Q: What does ML-r2SCAN+U give for NiSnF6 (R-3) (remark: without LO-TO splitting)?
A: The highest phonon wavenumber at q = 0 (without LO–TO splitting) is 611 1/cm.

Q: What does ML-r2SCANh give for TeSe3 (P3121) (remark: without LO-TO splitting)?
A: The highest phonon wavenumber at q = 0 (without LO–TO splitting) is 225 1/cm.

Q: What does ML-r2SCANh give for ZrAs12O20 (Cm) (remark: without LO-TO splitting)?
A: The highest phonon wavenumber at q = 0 (without LO–TO splitting) is 889 1/cm.

Q: What does ML-r2SCAN+rVV10 give for SbSCl (Pnma) (remark: without LO-TO splitting)?
A: The highest phonon wavenumber at q = 0 (without LO–TO splitting) is 342 1/cm.